Learned estimates of DFT results for real and hypothetical materials (not simulated directly)

## lead tantalum oxide PbTa2O6 (R-3m, rhombohedral)
ML-r²SCAN results
electronic polarizability: 17.0 Å³ per formula unit